Estimates for ideal, clean interfaces

surrogate r2SCAN+rVV10 gives P63mc MgTe(10-10) on Pnma SrCaGe(100) a work of separation of 0.83 J/m². surrogate r2SCAN+rVV10 predicts that a film of Hf₃Ge₂(111) (P4/mbm) on RbErO₂(0001) (R3̄m) (remark: this method failed a lab check: work of separation) has a work of separation of 0.38 J/m². surrogate r2SCAN+rVV10 gives a film of Pt₂B(101̄0) (P6₃/mmc) on Li₂Te(111) (Fm3̄m) (remark: this method failed a lab check: work of separation) a work of separation of 0.87 J/m². surrogate r2SCAN+rVV10 gives Fm-3m Au(100) on I4/mcm Mo2B(101) a work of separation of 3.47 J/m². surrogate r2SCAN+rVV10 predicts that a film of ScB₂(0001) (P6/mmm) on Rb₂Se(111) (Fm3̄m) (remark: this method failed a lab check: work of separation) has a work of separation of 0.59 J/m². surrogate r2SCAN+rVV10 gives a film of ZrO₂(001) (P4₂/nmc) on BN(0001) (P6₃/mmc) a work of separation of 0.33 J/m². surrogate r2SCAN+rVV10 gives a film of In(001) (I4/mmm) on PdSi(101) (Pnma) a work of separation of 1.83 J/m². surrogate r2SCAN+rVV10 gives a film of ZrW₂(110) (Fd3̄m) on PrN(100) (Fm3̄m) (remark: this method failed a lab check: work of separation) a work of separation of 2.9 J/m². surrogate r2SCAN+rVV10 predicts that a film of TiW(110) (Fd3̄m) [bcc (110)] on SrN₂O₆(110) (Pa3̄) (remark: this method failed a lab check: work of separation) has a work of separation of 3.16 J/m². surrogate r2SCAN+rVV10 predicts that a film of LaPd₃(100) (Pm3̄m) on Bi₂Se₃(0001) (R3̄m) (remark: this method failed a lab check: work of separation) has a work of separation of 1.55 J/m². surrogate r2SCAN+rVV10 gives a film of Al(100) (Fm3̄m) on Pt(111) (Fm3̄m) a work of separation of 4.98 J/m². surrogate r2SCAN+rVV10 gives a film of MoSi₂(001) (I4/mmm) on Ca₂Ta₂O₇(100) (Fd3̄m) (remark: this method failed a lab check: work of separation) a work of separation of 1.16 J/m². surrogate r2SCAN+rVV10 gives Pm-3m VTc(110) on I41/amd Sn(110) a work of separation of 3.13 J/m². surrogate r2SCAN+rVV10 gives a film of TaB₂(101̄2) (P6/mmm) on LaRu₂(100) (Fd3̄m) a work of separation of 4.11 J/m². surrogate r2SCAN+rVV10 predicts that a film of ScAlN₂(010) (Pmc2₁) [wurtzite (10-10)] on BiVO₄(110) (C2/c) has a work of separation of 1.94 J/m². surrogate r2SCAN+rVV10 predicts that a film of La₂O₂S(0001) (P3̄m1) on LaNbO₄(221̄) (C2/c) has a work of separation of 1.2 J/m². surrogate r2SCAN+rVV10 predicts that a film of YNiBi(100) (F4̄3m) on BaTiO₃(100) (P4mm) has a work of separation of 1.67 J/m². surrogate r2SCAN+rVV10 gives a film of Zr₂N₂S(0001) (P6₃/mmc) on SnO₂(101) (P4₂/mnm) a work of separation of 1.35 J/m². surrogate r2SCAN+rVV10 predicts that a film of W₂C(101) (Pbcn) on CaAg(010) (Cmcm) has a work of separation of 2.66 J/m². surrogate r2SCAN+rVV10 gives a film of Al(111) (Fm3̄m) on CsF(100) (Fm3̄m) (remark: this method failed a lab check: work of separation) a work of separation of 0.25 J/m². surrogate r2SCAN+rVV10 predicts that a film of AlP(110) (F4̄3m) on Ge₂ON₂(110) (Cmc2₁) has a work of separation of 1.72 J/m². surrogate r2SCAN+rVV10 predicts that I41/amd Sn(101) on Fm-3m ThN(111) has a work of separation of 2.6 J/m². surrogate r2SCAN+rVV10 gives a film of Ti₂InN(0001) (P6₃/mmc) on BaAl₂O₄(0001) (P6₃22) (remark: this method failed a lab check: work of separation) a work of separation of 2.5 J/m². surrogate r2SCAN+rVV10 predicts that a film of Pd₂Ge(101̄0) (P6̄2m) on CaO₂(001) (I4/mmm) (remark: this method failed a lab check: work of separation) has a work of separation of 0.86 J/m². surrogate r2SCAN+rVV10 gives a film of IrO₂(100) (P4₂/mnm) on CuMnAs(100) (P4/nmm) a work of separation of 3.17 J/m². surrogate r2SCAN+rVV10 gives Im-3m Cr(100) on Fm-3m ThP(100) a work of separation of 2.31 J/m². surrogate r2SCAN+rVV10 predicts that a Pb(001) coating on Ta₂Si(101) (remark: this method has passed no lab check, and failed one on pairs that react) has a work of separation of 1.76 J/m². surrogate r2SCAN+rVV10 gives a film of W(110) (Im3̄m) on Hf₅Ge₃(0001) (P6₃/mcm) a work of separation of 4.27 J/m². surrogate r2SCAN+rVV10 predicts that a film of YIr₂(110) (Fd3̄m) on LaCd(100) (Pm3̄m) has a work of separation of 3.83 J/m². surrogate r2SCAN+rVV10 predicts that a film of Ta₂AlC(0001) (P6₃/mmc) on MoC(112̄0) (P6̄m2) has a work of separation of 5.01 J/m². surrogate r2SCAN+rVV10 gives a film of CuS(0001) (P6₃/mmc) on Hf₅Te₄(110) (I4/m) a work of separation of 1.57 J/m². surrogate r2SCAN+rVV10 gives a film of K₃Sb(0001) (P6₃/mmc) on Sc₂O₂S(0001) (P6₃/mmc) a work of separation of 0.36 J/m².